Machine-learning estimates, not calculations

Compound  Theory  Remark  Work of separation [J/m²]
Ti3O(10-10) deposited on Ba2ZrS4(001)  ML-predicted r2SCAN+rVV10  this method failed a lab check: work of separation  1.78
Fm-3m Ir2P(100) on Fm-3m Ca(100)  ML-predicted r2SCAN+rVV10  -  3.25
P63/mmc Os(10-10) on Fm-3m ThP(100)  ML-predicted r2SCAN+rVV10  -  4.26
film of cobalt aluminide (110) on K2NiF4-structured strontium orthotitanate (001)  ML-predicted r2SCAN+rVV10  this method failed a lab check: a work of adhesion's change between two substrates  0.94
P213 CoSi(111) on 4H SiC(0001)B  ML-predicted r2SCAN+rVV10  this method failed a lab check: work of separation  3.97
LuMg(110) deposited on cobalt monoboride (001)  ML-predicted r2SCAN+rVV10  -  4.09
dicobalt boride (211) deposited on IrGe(001)  ML-predicted r2SCAN+rVV10  -  3.34
indium monoselenide (0001) (P63/mmc) deposited on hexaindium heptasulfide (101)  ML-predicted r2SCAN+rVV10  -  0.24
P-3m1 ZrS2(0001) on Pnma GeS(100)  ML-predicted r2SCAN+rVV10  -  0.33
niobium(110) deposited on Ti2InN(0001)  ML-predicted r2SCAN+rVV10  -  4.79
HfW2(110) deposited on gallium antimonide (110)  ML-predicted r2SCAN+rVV10  this method failed a lab check: work of separation  3.01
hafnium digermanide (001) deposited on sodium iodide (100)  ML-predicted r2SCAN+rVV10  this method failed a lab check: work of separation  0.37
Ta2GaC(0001) deposited on yttrium fluorosulfide (0001)  ML-predicted r2SCAN+rVV10  this method failed a lab check: work of separation  1.24
P-62m CaP(10-10) on Cmcm Sr2Ta2O7(010)  ML-predicted r2SCAN+rVV10  -  1.19
Ti2AlN(0001) deposited on Nb3Te4(10-10)  ML-predicted r2SCAN+rVV10  -  2.31
silver thiophosphate (010) deposited on potassium oxide (111)  ML-predicted r2SCAN+rVV10  -  0.38
cadmium oxide (100) deposited on Ga4GeO8(20-1)  ML-predicted r2SCAN+rVV10  -  0.47
nickel monosilicide (011) deposited on magnesium silicon nitride (100)  ML-predicted r2SCAN+rVV10  this method failed a lab check: work of separation  2.8
LiGa(110) deposited on ZrRh3(110)  ML-predicted r2SCAN+rVV10  -  3.4
potassium hexachlorostannate (110) deposited on thorium dioxide (111)  ML-predicted r2SCAN+rVV10  -  0.33
film of zinc(0001) on B-ended aluminium diboride-structured magnesium diboride (0001)  ML-predicted r2SCAN+rVV10  this method has passed no lab check, and failed one on pairs that react  2.81
Pm-3m TiRe(110) on P-31c Ti3O(0001)  ML-predicted r2SCAN+rVV10  -  5.06
strontium(10-10) deposited on dinickel silicide (101)  ML-predicted r2SCAN+rVV10  -  2.25
Pd4Se(100) deposited on TaNi3(001)  ML-predicted r2SCAN+rVV10  -  4
Pt2Ge(10-10) deposited on titanium dioxide (100) (P42/mnm)  ML-predicted r2SCAN+rVV10  this method failed a lab check: work of separation  0.62
dirhodium phosphide (111) deposited on potassium bromide (100)  ML-predicted r2SCAN+rVV10  this method failed a lab check: work of separation  0.52
tin(110) deposited on ErMg(111)  ML-predicted r2SCAN+rVV10  -  2.57
chrome carbide (100) deposited on zinc gallium selenide (100)  ML-predicted r2SCAN+rVV10  this method failed a lab check: work of separation  1.93
sodium bismuthate (0001) deposited on gallium arsenide (110)  ML-predicted r2SCAN+rVV10  -  0.33
copper indium oxide (01-12) deposited on boron subphosphide (0001)  ML-predicted r2SCAN+rVV10  -  3.04
HfRu(111) deposited on Pd13Te3(111)  ML-predicted r2SCAN+rVV10  -  4.91
Fd-3m LaRh2(100) on P21/m ZrSe3(001)  ML-predicted r2SCAN+rVV10  this method failed a lab check: work of separation  1.79